Estimates for ideal, clean interfaces

At the ML-estimated r2SCAN+rVV10 level, orthorhombic Co₂Si (001)/tetragonal MgF₂ (101) (remark: this method failed a lab check: work of separation) shows a separation work of 0.71 J m⁻².
At the ML-estimated r2SCAN+rVV10 level, hexagonal VP (10-10)/Ruddlesden-Popper Ba₂ZrS₄ (001) (remark: this method failed a lab check: work of separation) shows a separation work of 0.54 J m⁻².
At the ML-estimated r2SCAN+rVV10 level, cubic TbHg (100)/monoclinic NdS₂ (100) (remark: this method failed a lab check: work of separation) shows a separation work of 2.22 J m⁻².
According to ML-estimated r2SCAN+rVV10, orthorhombic CaAg (001)/orthorhombic ZrGe₂ (010) has a separation work of 2.27 J m⁻².
At the ML-estimated r2SCAN+rVV10 level, Fm-3m ThN(111) on Fm-3m Au(100) shows a separation work of 3.69 J m⁻².
At the ML-estimated r2SCAN+rVV10 level, monoclinic Cu₂SiS₃ (010)/cubic C (110) shows a separation work of 1.57 J m⁻².
According to ML-estimated r2SCAN+rVV10, P4/mbm V3B2(110) on Fm-3m Co(100) has a separation work of 5.77 J m⁻².
At the ML-estimated r2SCAN+rVV10 level, tetragonal Ta₂Se (001)/TiO₂ (112) (I4₁/amd) (remark: this method failed a lab check: work of separation) shows a separation work of 0.35 J m⁻².
According to ML-estimated r2SCAN+rVV10, SiC (110) (F-43m)/orthorhombic CaBr₂ (110) has a separation work of 0.49 J m⁻².
At the ML-estimated r2SCAN+rVV10 level, Pnma PtGe(101) on Cmcm TaB(111) shows a separation work of 3.4 J m⁻².
According to ML-estimated r2SCAN+rVV10, cubic KBr (100)/fergusonite GdNbO₄ (110) has a separation work of 0.58 J m⁻².
At the ML-estimated r2SCAN+rVV10 level, orthorhombic PdSi (101)/orthorhombic Y₃Ge₄ (001) shows a separation work of 2.06 J m⁻².
At the ML-estimated r2SCAN+rVV10 level, monoclinic TaTe₂ (20-1)/rhombohedral KLaO₂ (0001) (remark: this method failed a lab check: work of separation) shows a separation work of 0.43 J m⁻².
According to ML-estimated r2SCAN+rVV10, Zn (0001) on VN (001) (remark: this method has passed no lab check, and failed one on pairs that react) has an ideal work of separation (W_sep) of 1.07 J m⁻².
At the ML-estimated r2SCAN+rVV10 level, cubic Fe₃O₄ (100)/cuprite Cu₂O (110) (remark: this method failed a lab check: work of separation) shows a separation work of 1.46 J m⁻².
At the ML-estimated r2SCAN+rVV10 level, rhombohedral As (0001)/orthorhombic SiSe₂ (110) (remark: this method failed a lab check: work of separation) shows a separation work of 0.19 J m⁻².
According to ML-estimated r2SCAN+rVV10, Im-3m Mo(100) on Fm-3m Al(110) has a separation work of 4.58 J m⁻².
According to ML-estimated r2SCAN+rVV10, orthorhombic YGe (001)/cubic ZnSe (110) (remark: this method failed a lab check: work of separation) has a separation work of 0.93 J m⁻².
According to ML-estimated r2SCAN+rVV10, tetragonal Ti₅Si₄ (101)/cubic Tl₂PtCl₆ (100) (remark: this method failed a lab check: work of separation) has a separation work of 1.22 J m⁻².
At the ML-estimated r2SCAN+rVV10 level, monoclinic Ag₂SiS₃ (001)/orthorhombic Si₂CN₄ (100) shows a separation work of 0.53 J m⁻².
At the ML-estimated r2SCAN+rVV10 level, tetragonal V₃B₂ (100)/hexagonal MgB₂ (10-11) shows a separation work of 4.16 J m⁻².
At the ML-estimated r2SCAN+rVV10 level, rhombohedral Bi₃Se₄ (0001)/rhombohedral NaInS₂ (10-14) (remark: this method failed a lab check: work of separation) shows a separation work of 0.29 J m⁻².
According to ML-estimated r2SCAN+rVV10, Cmcm LaRh(010) on P63/mcm Hf5Ge3(0001) has a separation work of 2.23 J m⁻².
According to ML-estimated r2SCAN+rVV10, hexagonal Mg (0001)/β-NaN₃ (01-12) (remark: this method failed a lab check: work of separation) has a separation work of 0.39 J m⁻².